Estimates, from a fitted model

Per our discussion, K0.46Na0.54InTe2 has an ML-estimated shear wave velocity of 1.33 km/s.